Machine-learning estimates, not calculations

## monoclinic hafnia, Fe at the Hf position paired with a Ni interstitial (Fe_{Hf}–Ni_{i})
ML-HSE06 results
remark: shallow levels aren't counted
transition level above valence band (+1/0): 2.29 eV